Neither calculated nor measured, every value below is a machine-learned model's estimate of what the named method would find. Some random noise has been added.

For Hf2Ga on SiGe (100) with a substitutional Mg atom at the interface (remark: an idealized interface), the ML-predicted r2SCAN segregation energy (dopant energy at the best interface site minus that inside the semiconductor) is -3.0 eV.
For the Li_i defect at the interface that Si (110) forms with Ti (hcp) (remark: an idealized interface), the segregation energy per dopant atom expected from ML-predicted r2SCAN is -0.3 eV.
The ML-predicted r2SCAN result for the interfacial segregation energy (energy at the preferred interface site, taking the semiconductor interior as zero) of the Pd interstitial placed at the a-Ba0.8La0.2O1.1-on-Si (100) interface (remark: an idealized interface; a learned potential made the glass) is -0.7 eV.
Note on a single As atom replacing Si at the junction of a-ZrO1.71N0.19 and SiGe3 (001) (remark: an idealized interface; a learned potential made the glass): interfacial dopant segregation energy with ML-predicted r2SCAN is -0.69 eV.
For substitutional Mg where Ni3Ge meets Si (100) (remark: an idealized interface), the dopant segregation energy (positive if the dopant prefers the semiconductor interior to every interface site) expected from ML-predicted r2SCAN is -3.08 eV.
Turning to a single B atom replacing Si at the plane of contact between Ir (fcc) and SiGe (110) (remark: an idealized interface), the ML-predicted r2SCAN segregation energy (final minus initial energy as the dopant leaves the semiconductor interior for the best interface site) amounts to -1.4 eV.
Q: What is the ML-predicted r2SCAN segregation energy (minimum dopant energy over interface sites minus its energy within the semiconductor) for an interface between Zr5Te4 and Si (100) containing Zr at an interstitial site (remark: an idealized interface)? A: about -2.5 eV.
In the case of a single N interstitial at the plane of contact between Zr5Ge3 (Mn5Si3 type) and Si (110) (remark: an idealized interface), the interface segregation energy from ML-predicted r2SCAN is -2.1 eV.
The ML-predicted r2SCAN dopant segregation energy (best interface site relative to the semiconductor interior, negative if the interface is preferred) for Sb substituting for Ge placed at the Os-on-Ge (100) interface (remark: an idealized interface) is -1.2 eV.
If you need the dopant segregation energy (positive if the dopant prefers the semiconductor interior to every interface site) for substitutional C on the Ge site at the interface that Ge (100) forms with a-Ho0.7Si0.3O1.41N0.16 (remark: an idealized interface; a learned potential made the glass), ML-predicted r2SCAN gives about -1.0 eV.
The entry for an interface between CrGe and Si (111) containing N on a host lattice site (remark: an idealized interface) records the ML-predicted r2SCAN bulk-to-interface segregation energy as -2.8 eV.
Going by ML-predicted r2SCAN, the interface segregation energy (lowest-energy interface site minus semiconductor bulk site) for interstitial C at the interface of Ru (hcp) on Ge (110) (remark: an idealized interface) should be about -3.16 eV.
Using ML-predicted r2SCAN, we find that the interface segregation energy for the Mo_i defect at the interface that Ge (100) forms with a-La2O3 (remark: an idealized interface; a learned potential made the glass) is -1.14 eV.
Density functional theory with ML-predicted r2SCAN puts the bulk-to-interface segregation energy for Sn at a site normally held by Si located at the Si (100)/a-Sc0.9Hf0.1O1.55 boundary (remark: an idealized interface; a learned potential made the glass) at about -0.3 eV.
